A fitted model's guesses.

[ML-r²SCAN with HSE06 band edges] V2Zn4O9 (#4), oxygen self-interstitial (O_i), in the growth limit that most favours this defect (remark: further charges may be stable): midgap formation energy = 2.42 eV
[ML-DFT (r2SCAN)] crystalline AlOs/a-Al2O3 stack, with 4.5 interfacial O atoms per nm² (remark: a learned potential made the glass): ideal work of separation with unrelaxed surfaces = 2.44 J m⁻²
[ML-DFT (r2SCAN)] PdEuKO3 (#12): electronic part of the relative permittivity (εel) = 5.61
[an ML model of a dielectric-dependent hybrid+SOC] interface of Ba0.5Pb0.5Hf0.5Ti0.5O3 with LaAlxSc1−xO3 (x = 0.25) grown on SrTiO3(001) (remark: this method failed a lab check): valence-band edge of Ba0.5Pb0.5Hf0.5Ti0.5O3 above that of LaAl0.25Sc0.75O3 = 0.68 eV
[ML-HSE06+SOC] interface of In0.3125Al0.25Ga0.4375As with InxAl1−xAs (x = 0.75) grown on AlAs(001) (remark: this method failed a lab check): conduction-band edge of In0.75Al0.25As above that of In0.3125Al0.25Ga0.4375As = -0.23 eV
[ML-DFT (r2SCAN)] BeMnTi2 (#225), (311) surface: work function φ = 3.65 eV
[ML-DFT (r2SCAN)] SnYb2 (#194), (11-22) surface: specific surface energy = 0.88 J m⁻²
[ML-r²SCAN+rVV10] hexagonal Sr(10-10) on hexagonal TaB2(10-11) (remark: this method failed a lab check): interfacial work of separation = 1.79 J m⁻²
[ML-DFT (r2SCAN)] Nb2ZrAl3 (P63/mmc), (10-12) surface: specific surface energy = 2.15 J m⁻²
[ML-r²SCAN with hybrid band edges] Ge/a-Ga0.6Zr0.4O1.7 interface (remark: a learned potential made the glass; this method failed a lab check): conduction-band edge of Ga0.6Zr0.4O1.7 above that of Ge = 1.45 eV
[ML-DFT (r2SCAN)] amorphous Al67Hf20Y13 oxide (remark: a learned potential made the glass): static dielectric constant = 12.0
[ML-r²SCAN+U and HSE06] CoMgF6 (#148): electronic part of the relative permittivity (εel) = 2.64
[ML-HSE06+SOC] interface of ZnxCd1−xTe (x = 0.0625) with Hg0.5Cd0.5Se0.1875Te0.8125 grown on CdTe(001) (remark: this method failed a lab check): conduction-band edge of Hg0.5Cd0.5Se0.1875Te0.8125 above that of Zn0.0625Cd0.9375Te = -0.76 eV
[ML-r²SCAN with HSE06 band edges] Al2Sr3N4 (#15), strontium on the aluminum site (Sr_Al) (remark: further charges may be stable): transition level ε(0/1−) measured from the VBM = 1.09 eV
[ML-DFT (r2SCAN)] Cr7NaTe6 (#31), (230) surface: work function φ = 4.23 eV
[ML-hybrid DFT (HSE06)] ordered La3AsTe1.5Se0.5 (#12): predicted band gap = 0.00 eV